Output of a DFT surrogate for real and hypothetical materials (not first-principles results)

BaBAlS4 (P4/nbm) by ML-r2SCAN+rVV10 => me* (∥ ab) 0.6 m_e
orthorhombic AgAs2La (Cmcm) by ML-DFT-r2SCAN => mean atomic volume 23 Å³ per atom